crystal  space group  theory  cohesive energy per atom [eV/atom]
C2 Co2 Lu1 Mg1  P42/mcm, tetragonal  ML-r²SCAN  5.3
As4 Fe1 Pd3 Sr2  P-4m2, tetragonal  ML-r²SCAN  4.0
Nb7Ga  P21  ML-r²SCAN  6.1
B1 O9 Rb9 Ru2  P42/mnm, tetragonal  ML-r²SCAN  3.9